ML estimates for materials that may not exist:

When a neutral vacant Cd site (Va(Cd)) in BaCdP₂O₇ (P-1, #2) (Cd-rich conditions) is calculated with ML-r2SCAN, the defect formation energy is 6.8 eV. When a neutral vacant O site (Va(O)) in BaCo₃O₆ (C2/m, #12) (O-rich conditions) is calculated with ML-r2SCAN, the defect formation energy is 2.9 eV. We ran ML-PBEsol on a neutral vacant Ir site (Va(Ir)) in Y₂ZrIr₃ (P6₃/mmc, #194) (Ir-rich conditions) and found that its defect formation energy is 2.6 eV. We ran ML-r2SCAN on a neutral vacant O site (Va(O)) in ZrO(O₂) (R-3m, #166) (O-rich conditions) and found that its defect formation energy is 0.2 eV.